| Compound | Symmetry | Case | Method | Barrier height for migration [eV] |
|---|---|---|---|---|
| osmium digermanide | I4/mcm | migration of the Os vacancy, path: the easiest | ML-r2SCAN on a learned potential's paths | 2.33 |
| Ba₂N₂At | C2/c | migration of the N vacancy, path: the easiest | ML-r2SCAN on a learned potential's paths | 1.37 |
| Cu₃Ti | Pm-3m | migration of the Cu interstitial, path: the easiest | ML-r2SCAN on a learned potential's paths | 0.05 |
| Ba₃ScRhS₆ | R-3c | migration of the Ba interstitial, ion charge: 2, path: the easiest | ML-r2SCAN on a learned potential's paths | 0.57 |